Estimated by a model fitted to DFT

{"compound": "Pm-3m TiIr3(100) on C2/m Hf2Te(001)", "method": "estimated r²SCAN+rVV10", "work of separation W_sep [J m⁻²]": 2.81}
{"compound": "Fm-3m Al(100) on top of R-3 La4Ti3O12(0001)", "method": "estimated r²SCAN+rVV10", "remark": "this method failed a lab check: work of separation", "work of separation W_sep [J m⁻²]": 0.85}
{"compound": "P6_3/mmc Ti2GaN(0001) on top of I4/mmm SrGa4(103)", "method": "estimated r²SCAN+rVV10", "work of separation W_sep [J m⁻²]": 3.12}
{"compound": "P21/c MoO2(10-1) on I4/mcm CuAl2(110)", "method": "estimated r²SCAN+rVV10", "work of separation W_sep [J m⁻²]": 2.58}
{"compound": "P63/mmc Mg(0001) on P63/mmc WSe2(0001)", "method": "estimated r²SCAN+rVV10", "remark": "this method failed a lab check: work of separation", "work of separation W_sep [J m⁻²]": 0.33}
{"compound": "Pm-3m TmTl(110) on Fm-3m YH2(111)", "method": "estimated r²SCAN+rVV10", "work of separation W_sep [J m⁻²]": 1.49}
{"compound": "Fd-3m LaPt2(111) on top of P4/mmm FePt(101)", "method": "estimated r²SCAN+rVV10", "work of separation W_sep [J m⁻²]": 3.14}
{"compound": "Fm-3m NbN(100) on Fd-3m LaMg2(111)", "method": "estimated r²SCAN+rVV10", "work of separation W_sep [J m⁻²]": 2.01}